Estimated by a model fitted to DFT

* alpha-quartz O2Si, defect pair of Zr substituting for Si and a vanadium interstitial: surrogate hybrid DFT (HSE06) (remark: shallow levels aren't counted) transition level ε(2+/+) measured down from the CBM 4.7 eV